Surrogate-model predictions

With ML-HSE06, we obtain for Zr on the Hf site beside substitutional O on the Hf sublattice in monoclinic HfO2 (P21/c) a pair binding energy (O_Hf(-3) + Zr_Hf(0) → O_Hf–Zr_Hf(-3)) of 0.29 eV.

With ML-HSE06, we obtain for a Nb atom occupying a Si site paired with Sc in place of one Si atom in Si-I a pair binding energy for a Fermi level at mid-gap of 0.94 eV.

With surrogate HSE06, we obtain for a sodium atom at an interstitial site beside a hafnium vacancy in HfZrO4 (Pc) (an ordered alloy) a binding energy with pair and constituents neutral of 5.71 eV.

Calculations on the Be-on-Si substitution with the Bi_Si substitutional defect as its nearest neighbour in 4H-SiC with surrogate HSE06 yield a binding energy of the pair in charge state -1 of 1.25 eV.

Calculations on Si at a site normally held by Ge immediately neighbouring Te at a site normally held by Ge in germanium with ML-HSE06 yield a binding energy evaluated at the conduction band's bottom of -0.08 eV.

With ML-predicted HSE06, we obtain for zirconium on the indium site next to an extra, interstitial beryllium atom in bixbyite In2O3 an energy lowering upon pairing, Zr_In(+1) + Be_i(+2) → Zr_In–Be_i(+3) of -0.73 eV.